Estimates for ideal, clean interfaces

Crystal & Functional & Work of separation [J/m²] \\
\hline
Pm$\bar{3}$m LaZn(100)/P6$_3$/mmc TiSe(10$\bar{1}$0) interface & ML-estimated r2SCAN+rVV10 & 1.6 \\